Wherever a method is named below, the value is a machine-learned estimate of what it would give, not a calculation or measurement. Some random noise has been added.

In the case of a layer of NiAl (110) on a substrate of Si-terminated CoSi (111) with oxygen at an areal density of 10.6 nm^-2 sandwiched between them (remark: not checked against measurements), the relaxed film-substrate work of separation from ML-predicted r²SCAN is 1.1 J m-2.
Applied to the TiN (001)/VB (111) boundary decorated with 8.6e14 atoms/cm² of oxygen (remark: this method has passed no lab check, and failed one on pairs that react), ML-predicted r2SCAN+rVV10 gives the interfacial work of separation (both surfaces relaxed, impurity retained by the one that binds it more strongly) as 1.2 J m-2.
For the film-substrate work of separation (including relaxation, with the impurity remaining on the surface where it is more stable) of Pd (111) in contact with ZnWO4 (010) across an interface containing aluminum at 0.15 monolayer coverage (remark: this method failed a lab check: a work of adhesion's change between two substrates), ML-predicted r2SCAN+rVV10 yields 1.1 J m-2.
For the In (101)/TiSi-terminated Ti5Si3 (0001) stack with fluorine at 5.6 atoms per nm² between the layers (remark: this method has passed no lab check, and failed one on pairs that react), the relaxed work of separation at the ML-predicted r2SCAN+rVV10 level of theory is about 1.25 J m-2.
Within ML-predicted r²SCAN, the relaxed work of adhesion for the TiN (001)/WSi2 (001) stack with 9.7e14 atoms/cm² of magnesium between the layers (remark: not checked against measurements) comes to 0.61 J m-2.
[ML-predicted r2SCAN+rVV10] The work of separation after relaxation for a layer of Sc (0001) on a substrate of B-terminated ZrB2 (0001) with boron at an areal density of 13.2 nm^-2 sandwiched between them (remark: this method has passed no lab check, and failed one on pairs that react) is 4.7 J m-2.
At the ML-predicted r²SCAN level, the separation energy per unit area (after relaxation, impurity kept on the side that minimizes the energy) for the interface between AgMg (110) and TiSi-terminated Ti5Si3 (10-11) containing a sheet density of 9.0e14 boron atoms per cm² (remark: not checked against measurements) is 1.84 J m-2.
ML-predicted r2SCAN+rVV10 relaxed separation work (lower of the values for leaving the impurity on the film or on the substrate) for the interface between Nb (110) and Ta-terminated Ta2B (001) containing 6.0e14 hydrogen atoms per square centimetre (remark: this method has passed no lab check, and failed one on pairs that react): 4.23 J m-2.
Our ML-predicted r2SCAN+rVV10 estimate of the relaxed work of separation for the Sn (100)/Ni2Si (210) boundary decorated with 3.2e14 sulfur atoms per square centimetre (remark: this method has passed no lab check, and failed one on pairs that react) is about 1.26 J m-2.
The ML-predicted r2SCAN+rVV10 prediction for the separation energy per unit area (after relaxation, impurity kept on the side that minimizes the energy) of an overlayer of Bi (0001) on W-terminated W2B (001) with 4.9e14 magnesium atoms per square centimetre at the buried interface (remark: this method has passed no lab check, and failed one on pairs that react) is 2.44 J m-2.
As for Mo (110) in contact with V-terminated SrVO3 (001) across an interface containing sulfur at 2/3 monolayer coverage (remark: not checked against measurements), the work of adhesion (energy per area to part the interface into relaxed surfaces, leaving the impurity where the energy is lower) with ML-predicted r²SCAN comes out at 0.4 J m-2.
Our ML-predicted r²SCAN estimate of the work of separation (relaxed separated slabs minus the joined interface, per unit area, with the impurity on its preferred side) for a film of Sn (100) on tetragonal zirconia-structured ZrO2 (001) with fluorine at 0.94 monolayer coverage at the interface (remark: not checked against measurements) is about 1.1 J m-2.
Note that the ML-predicted r²SCAN relaxed interfacial work of separation for an overlayer of AgMg (110) on ZnTiO3 (0001) with sulfur impurities at 9.0e14 cm⁻² at the buried interface (remark: not checked against measurements) is about 1.4 J m-2.
Entry for Nb-terminated NbB2 (0001) covered first with 1.0e15 atoms/cm² of oxygen and then with Al (111) (remark: this method has passed no lab check, and failed one on pairs that react): ML-predicted r2SCAN+rVV10 relaxed separation work (lower of the values for leaving the impurity on the film or on the substrate) = 2.2 J m-2.
For the relaxed interfacial work of separation for the Tl (0001)/ZrC (001) interface after the addition of sulfur at a dose of 6.6e14 cm^-2 (remark: not checked against measurements), the ML-predicted r²SCAN value is 0.12 J m-2.
Result for the CuAu (101)-on-Zr-terminated ZrB2 (0001) interface carrying 11.5 atoms of hydrogen per square nanometre (remark: not checked against measurements), ML-predicted r²SCAN level, interfacial work of separation (both surfaces relaxed, impurity retained by the one that binds it more strongly): about 1.5 J m-2.
For Ag (111) bonded to LaGaO3 (010) with fluorine impurities at 4.4e14 cm⁻² in between (remark: not checked against measurements), the interfacial work of separation at the ML-predicted r²SCAN level of theory is 1.61 J m-2.
ML-predicted r2SCAN+rVV10 | TiN (001) on VB (111) with an amount of carbon equivalent to 0.21 ML where the two meet (remark: this method has passed no lab check, and failed one on pairs that react) | impurity-modified work of separation | about 1.3 J m-2
